* C10H7F2N3O in P-1, (011) surface, from the bulk band edges: ML-r2SCAN IP 5.99 eV
* amorphous Ga–Sb–Te–S (12 at.% Ga, 10 at.% Sb, 20 at.% Te and 58 at.% S): an ML model of a learned potential mass density ρ_m 3.92 g/cc
* Li₆O₂Te in Fd-3m, Te-on-Li antisite defect: ML-HSE06 (remark: further charges may be stable) (0/1-) acceptor level above the valence band 2.41 eV
* crystalline NiTaC2 on amorphous HfO2 with 4.5 O/nm² between them: ML-r2SCAN (remark: a learned potential made the glass) unrelaxed work of separation 3.08 J m⁻²